Estimated by a model fitted to DFT

* P42/mnm GeO2(101) on C2/m ZnV2O6(001): ML-estimated r2SCAN+rVV10 work of separation 1.43 J m-2